Values estimated by a neural network for real and hypothetical materials (not calculations).

[ML-r²SCAN+rVV10] amorphous Hf0.5Mg0.26Al0.24O1.411N0.14 (remark: a learned potential made the glass): formation energy = -3.25 eV/atom
[an ML model of a dielectric-dependent hybrid with spin–orbit coupling] LaAl0.5Sc0.5O3/CaTiO3 heterojunction, pseudomorphic on SrTiO3(001) (remark: this method failed a lab check): electron barrier from the first layer into the second = -2.53 eV
[ML-r²SCAN+rVV10 with HSE06 band edges] PdSb2(100) on a CsPbF3(100) substrate (remark: this method failed a lab check): electron barrier = 2.29 eV
[ML-DFT-r2SCAN] AlP(110) covered by ZrCu5: interface energy = 0.72 J/m²
[an ML model of a dielectric-dependent hybrid with spin–orbit coupling] PbTiO3/BaZr0.25Ti0.75O3 heterojunction, pseudomorphic on BaHf0.25Ti0.75O3(001) (remark: this method failed a lab check): hole barrier from the first layer into the second = 1.07 eV
[ML-DFT-r2SCAN] Y16RuRh15(111) surface (No. 225): surface energy = 1.50 J/m2
[an ML model of a dielectric-dependent hybrid with spin–orbit coupling] Y0.5Bi0.5ScO3/Ba0.5Sr0.5TiO3 heterojunction, pseudomorphic on Sr0.5Ca0.5Zr0.5Ti0.5O3(001) (remark: this method failed a lab check): electron barrier from the first layer into the second = -1.58 eV
[ML-r²SCAN with HSE06's shift] amorphous Ge47Au32Nb15Si6 oxide (remark: a learned potential made the glass; this method failed a lab check): predicted Tauc gap = 3.93 eV
[ML-r²SCAN+rVV10] Ca6Er2Bi5Sb15 (No. 189): formation energy = -0.61 eV/atom
[ML-RPBE] Ti2Pt2N(10-11) surface (No. 164): adsorption energy of O by RPBE = -1.09 eV
[ML-DFT-HSE06] Cu2ZnPTe3S (P1): predicted band gap = 0.59 eV
[ML-DFT-r2SCAN] Ir4GeSi3 (No. 6): bulk modulus = 210 GPa
[ML-r²SCAN and HSE06] Ca4Al2Sb2Se3 (No. 2): electronic permittivity = 7.22
[an ML model of a learned potential] amorphous 87SiO2–11.3Y2O3–1.7Al2O3 (mol%): density = 2.76 g/cm³
[ML-r²SCAN+rVV10] Bi2Mg2Te5 (P-3m1): shear modulus = 19.6 GPa
[ML-DFT-r2SCAN] amorphous 51ZnO–49SiO2 (mol%) (remark: a learned potential made the glass): static dielectric constant = 7.5